In6UO12 (space group #148) (at T = 300 K) was studied in ML-r²SCAN, where its isotopically pure lattice thermal conductivity equals 3.7 W/(m K). Within ML-r2SCAN+rVV10, Ca3Se2S (space group #15) (at T = 300 K) is found to have an isotopically pure lattice thermal conductivity of 8.7 W/(m K). Within ML-r²SCAN, Y2Ge2O7 (space group C2/m) (temperature: 300) is found to have a mean lattice thermal conductivity with one isotope of each element at 300 K by the Boltzmann equation in r2SCAN of 6.1 W/(m K). Within ML-r²SCAN, BiSc3S6 (space group #1) (at T = 300 K) is found to have an isotopically pure lattice thermal conductivity of 1.76 W/(m K). Within ML-r2SCAN+rVV10, Be2Ge3AsP3 (space group P21) (temperature: 300) is found to have a mean lattice thermal conductivity with one isotope of each element at 300 K by the Boltzmann equation in r2SCAN of 45 W/(m K). C19H19NO (space group Cc) (at 300 K) was studied in ML-r²SCAN, where its isotopically pure lattice thermal conductivity equals 1.32 W/(m K). Within ML-r2SCAN+U, Mg7Mn5O12 (space group #156) (at T = 300 K) is found to have an isotopically pure lattice thermal conductivity of 10.0 W/(m K). Within ML-r2SCAN+U, NiC2O5 (space group #63) (at T = 300 K) is found to have an isotopically pure lattice thermal conductivity of 5.2 W/(m K).